Neural-network predictions for real and hypothetical materials (not simulated directly)

amorphous B61Si39 oxynitride with 26% N by ML-r2SCAN+rVV10 (remark: a learned potential made the glass) -> ρ 2.10 g/cm^3
non-crystalline Al0.49Sr0.34Ti0.1Hf0.07O1.415 by ML-r2SCAN+rVV10 (remark: a learned potential made the glass) -> ρ 4.10 g/cm^3
non-crystalline In0.55Sn0.4Zr0.05O1.725 by ML-r2SCAN+rVV10 (remark: a learned potential made the glass) -> ρ 6.68 g/cm^3
non-crystalline S15Te66Y19 by ML-r2SCAN+rVV10 (remark: a learned potential made the glass) -> ρ 5.29 g/cm^3
non-crystalline Si0.44Te0.37Bi0.19O1.905 by ML-r2SCAN+rVV10 (remark: a learned potential made the glass) -> ρ 4.92 g/cm^3
non-crystalline P0.55Ga0.36In0.09O2.05 by ML-r2SCAN+rVV10 (remark: a learned potential made the glass) -> ρ 3.42 g/cm^3
non-crystalline HfLuOxNy (Hf:Lu = 93:7, O:N = 50:50) by ML-r2SCAN+rVV10 (remark: a learned potential made the glass) -> ρ 10.10 g/cm^3
amorphous Ta49Nb16Ni35 by ML-r2SCAN meta-GGA (remark: a learned potential made the glass) -> ρ 13.29 g/cm^3
amorphous Fe42Ca31Sn18Zr9 by ML-r2SCAN meta-GGA (remark: a learned potential made the glass) -> ρ 4.61 g/cm^3
amorphous Bi75Cu20Hf5 by ML-r2SCAN meta-GGA (remark: a learned potential made the glass) -> ρ 8.83 g/cm^3
non-crystalline Hf0.87Lu0.08Sr0.05O1.91 by ML-r2SCAN+rVV10 (remark: a learned potential made the glass) -> ρ 9.20 g/cm^3
non-crystalline Hf0.44Ti0.39Zr0.17O2 by ML-r2SCAN+rVV10 (remark: a learned potential made the glass) -> ρ 6.75 g/cm^3
a-Co29Mo71 by ML-r2SCAN meta-GGA (remark: a learned potential made the glass) -> ρ 9.86 g/cm^3
non-crystalline Si0.54Ba0.32Al0.14O1.61 by ML-r2SCAN+rVV10 (remark: a learned potential made the glass) -> ρ 3.63 g/cm^3
amorphous Zn88Al6Ge4W2 oxide by ML-r2SCAN+rVV10 (remark: a learned potential made the glass) -> ρ 5.40 g/cm^3
non-crystalline B0.38Al0.36Ba0.2Ca0.06O1.37 by ML-r2SCAN+rVV10 (remark: a learned potential made the glass) -> ρ 3.35 g/cm^3
non-crystalline BGaOxNy (B:Ga = 62:38, O:N = 72:28) by ML-r2SCAN+rVV10 (remark: a learned potential made the glass) -> ρ 3.25 g/cm^3
non-crystalline HfZrOxNy (Hf:Zr = 62:38, O:N = 73:27) by ML-r2SCAN+rVV10 (remark: a learned potential made the glass) -> ρ 8.24 g/cm^3
amorphous B75Ti25 oxide by ML-r2SCAN+rVV10 (remark: a learned potential made the glass) -> ρ 2.42 g/cm^3
non-crystalline Zn0.69Mg0.31O by ML-r2SCAN+rVV10 (remark: a learned potential made the glass) -> ρ 4.70 g/cm^3
non-crystalline As38Ge24S10Te28 by ML-r2SCAN+rVV10 (remark: a learned potential made the glass) -> ρ 4.88 g/cm^3
amorphous Ni87Zn13 oxide by ML-r2SCAN+rVV10 (remark: a learned potential made the glass) -> ρ 5.74 g/cm^3
amorphous Ge90N10 oxide by ML-r2SCAN+rVV10 (remark: a learned potential made the glass) -> ρ 3.64 g/cm^3
non-crystalline In0.33Zn0.3Mg0.21Si0.16O1.325 by ML-r2SCAN+rVV10 (remark: a learned potential made the glass) -> ρ 5.09 g/cm^3